Values estimated by a neural network for materials that may not exist (not calculations):

Q: What does ML-r2SCAN meta-GGA give for lead/aluminum antimonide (110)?
A: The specific interface energy γi is 0.50 J/m².

Q: What does ML-r2SCAN meta-GGA give for cobalt disilicide/aluminum arsenide (110)?
A: The specific interface energy γi is 1.59 J/m².

Q: What does ML-r2SCAN meta-GGA give for ScRh3/O-terminated diamond(001)?
A: The specific interface energy γi is -3.41 J/m².

Task: estimate the ML-r2SCAN meta-GGA result for silver/c-BN(110).
Answer: specific interface energy γi 3.74 J/m²

Task: estimate the ML-r2SCAN meta-GGA result for HfOs on BAs(110).
Answer: specific interface energy γi 1.10 J/m²

Task: estimate the ML-r2SCAN meta-GGA result for TaNi3 on AlGaAs2(110).
Answer: specific interface energy γi 1.08 J/m²

Task: estimate the ML-r2SCAN meta-GGA result for dicobalt silicide/O-terminated diamond(001).
Answer: specific interface energy γi -0.94 J/m²

Task: estimate the ML-r2SCAN meta-GGA result for Ti2AlC/InAlAs2(001).
Answer: specific interface energy γi 0.15 J/m²